amorphous SiO2/HfO2 stack with an oxide layer whose cations are 75% radium and 25% barium
functional: ML-r²SCAN
remark: a learned potential made the glass; this method failed a lab check; the HfO2 is largely crystalline
V_t shift: -1.224 V

a-Ti0.8Al0.17Ge0.03O1.915
functional: ML-r2SCAN with HSE06's shift
remark: a learned potential made the glass; this method failed a lab check
estimated E_g (Tauc): 4.06 eV

BrH (Cmcm)
functional: ML-r2SCAN and r2SCAN+rVV10
electronic dielectric constant: 2.97

C13H12ClN3O4 (C2/c), (010)-oriented surface
functional: ML-r²SCAN
surface energy per unit area: 0.08 J m-2

Ba2RaZn3Co3F18 (Cmcm)
functional: ML-r2SCAN+U and HSE06
electronic dielectric constant: 2.40

K3Nb2SbW6O27 (Cmm2)
functional: ML-r²SCAN
estimated band gap E_g: 2.48 eV

VBe12 (I4/mmm), (211)-oriented surface
functional: ML-GGA-PBEsol
surface energy per unit area: 2.65 J m-2

Ni2ZnPd2 (P-3m1)
functional: ML-r2SCAN, quasi-harmonic to first order
r2SCAN-calculated average linear thermal expansivity at T = 300 K: 14.0 ppm/K

In0.1875Ga0.8125As0.5625P0.4375/Al0.875Ga0.125As0.9375P0.0625 heterostructure on a (001) GaAs substrate
functional: ML-HSE06 + spin-orbit coupling
remark: this method failed a lab check
valence-band offset (first layer minus the second layer): 0.36 eV

Sr2Ca4Gd2W3O18 (P3m1)
functional: ML-HSE
estimated band gap E_g: 4.30 eV

SrSi on AlGaN2(10-10)
functional: ML-r2SCAN with HSE06 band edges
remark: this method failed a lab check
n-type barrier height: 1.55 eV

Sc3MgO (Pmmm), (001)-oriented surface
functional: an ML model of the study of adsorption in HSE06+D4 (starting from r2SCAN's structures)
HSE06-D4 E_ad of H: -1.24 eV

Ni2Tl3 (R-3c), (10-11)-oriented surface
functional: ML-r²SCAN
WF: 3.83 eV

CaNd4Se3S3 (P-3m1)
functional: ML-HSE
remark: 4f levels left out
estimated band gap E_g: 0.00 eV

In0.3125Ga0.6875As0.75Sb0.25/In0.875Al0.0625Ga0.0625P heterostructure on a (001) InP substrate
functional: ML-HSE06 + spin-orbit coupling
remark: this method failed a lab check
conduction-band offset (second layer minus the first layer): 0.25 eV

UAgHg3Se2Br8 (P1)
functional: ML-HSE
electronic dielectric constant: 4.51